Estimates for ideal, clean interfaces

With ML-estimated r2SCAN+rVV10, we obtain for P4132 Nb3Al2C(100) on F-43m BP(110) (remark: this method failed a lab check: work of separation) an ideal work of separation of 2.7 J m-2.
Calculations on trigonal SnSe2(0001) covered by face-centered cubic Au(111) with ML-estimated r2SCAN+rVV10 (remark: this method failed a lab check: work of separation) yield an ideal work of separation of 0.7 J m-2.
Calculations on orthorhombic Pd3Te2(110) covered by rhombohedral PtTe(0001) with ML-estimated r2SCAN+rVV10 yield an ideal work of separation of 1 J m-2.
With ML-estimated r2SCAN+rVV10, we obtain for rhombohedral RbNdSe2(10-14) covered by cubic PbSe(110) an ideal work of separation of 0.5 J m-2.
Calculations on R-3m Ba3V2O8(0001) on Pnma CaSc2O4(001) with ML-estimated r2SCAN+rVV10 yield an ideal work of separation of 0.8 J m-2.
Calculations on hexagonal NbN(10-10) covered by cubic LuRh2(110) with ML-estimated r2SCAN+rVV10 yield an ideal work of separation of 3 J m-2.
Calculations on trigonal AgScSe2(10-14) covered by tetragonal Nb3Si2(100) with ML-estimated r2SCAN+rVV10 (remark: this method failed a lab check: work of separation) yield an ideal work of separation of 2.1 J m-2.
With ML-estimated r2SCAN+rVV10, we obtain for Pm-3n Nb3Au(100) on I41md TaAs(103) an ideal work of separation of 2.9 J m-2.
Calculations on Pnnm Pd2B(010) on I4/mcm Mo5Si3(100) with ML-estimated r2SCAN+rVV10 yield an ideal work of separation of 3.7 J m-2.
With ML-estimated r2SCAN+rVV10, we obtain for rhombohedral CsICl2(11-20) covered by tetragonal ThOTe(001) an ideal work of separation of 0.2 J m-2.
With ML-estimated r2SCAN+rVV10, we obtain for Ru(0001) on an YSi(111) substrate (remark: this method has passed no lab check, and failed one on pairs that react) an ideal work of separation of 3.6 J m-2.
Calculations on cubic NaCl(110) covered by hexagonal Ti(10-10) with ML-estimated r2SCAN+rVV10 (remark: this method failed a lab check: work of separation) yield an ideal work of separation of 0.7 J m-2.